Approximate values from a learned model for materials that may not exist (not calculations).

Ag2ZnSiS4 in C2 | ML-r2SCAN and r2SCAN+rVV10 | below-gap reflectance: 0.173